Estimated by a model fitted to DFT

| Compound | Space group | Case | Theory | Result |
|---|---|---|---|---|
| sapphire (Al2O3) | - | nearest-neighbor pair of selenium on the oxygen site and silver at an aluminum site | ML-estimated HSE06 | complex binding energy, Ag_Al(0) + Se_O(+2) → Ag_Al–Se_O(+2) 2.71 eV |
| zinc-blende GaAs | - | Cl on the As site paired with substitutional Zn on the Ga sublattice | surrogate HSE06 | binding energy of the +1 complex 1.01 eV |
| bixbyite In2O3 | - | Lu at an In site next to a Mo_In substitution | ML-estimated HSE06 | fixed-charge binding energy for Lu_In(0) + Mo_In(+3) → Lu_In–Mo_In(+3) 0.09 eV |
| β-Ga2O3 | - | K_i interstitial beside the oxygen vacancy | ML-predicted HSE06 | binding energy (positive if they attract) (v_O(+2) + K_i(+1) → v_O–K_i(+3)) -0.49 eV |
| wurtzite ZnO | - | substitutional Be on the Zn site and the Mg_Zn substitutional defect side by side | surrogate HSE06 | binding energy (positive if they attract) (Be_Zn(0) + Mg_Zn(0) → Be_Zn–Mg_Zn(0)) -0.01 eV |
| monoclinic HfO2 | P21/c | Sn_Hf-H_i complex | ML-HSE06 | association energy for Sn_Hf(0) + H_i(+1) → Sn_Hf–H_i(+1) 0.1 eV |
| 3C-SiC | - | Ag at a site normally held by C adjacent to the Ba-on-Si substitution | ML-HSE06 | complex binding energy with E_F at the valence band's top 2.17 eV |
| molybdenite (MoS2) | P63/mmc | nearest-neighbour configuration of one Mg atom in place of a host Mo atom and F at an interstitial site | surrogate HSE06 | binding energy when E_F lies at the valence band's top 1.04 eV |
| wurtzite BeO | P63mc | empty O lattice site immediately neighbouring Li on the Be sublattice | ML-HSE06 | binding energy (positive if they attract) (Li_Be(-1) + v_O(+2) → Li_Be–v_O(+1)) 2.39 eV |
| zinc-blende ZnS | F-43m | one Si atom in place of a host Zn atom paired with a single La atom replacing Zn at nearest-neighbour distance | estimated HSE06 | binding energy with pair and constituents neutral 0.43 eV |
| alpha-quartz SiO2 | P3221 | Sn_Si-V_O complex | estimated HSE06 | neutral complex dissociation energy 1.89 eV |
| baddeleyite (ZrO2) | - | single Fe atom replacing Zr in the first coordination shell of the Si-on-Zr substitution | ML-estimated HSE06 | binding energy of the 0 complex 0.33 eV |
| β-Si3N4 | - | Nb_Si-Sc_Si complex | ML-HSE06 | fixed-charge binding energy (q = 0) 0.78 eV |
| diamond-cubic Ge | - | nearest-neighbor pair of a C atom at an interstitial site and a Sb_Ge substitution | ML-predicted HSE06 | fixed-charge binding energy for Sb_Ge(+1) + C_i(-1) + e⁻ → Sb_Ge–C_i(-1) 0.55 eV |
| tetragonal rutile SnO2 | - | N at an O site paired with an extra, interstitial Li atom | estimated HSE06 | energy gain upon N_O(-1) + Li_i(+1) → N_O–Li_i(0) 0.7 eV |
| wurtzite GaN | - | C_i-Ga_i complex | estimated HSE06 | binding energy (positive if they attract) (C_i(0) + Ga_i(+1) → C_i–Ga_i(+1)) 2.34 eV |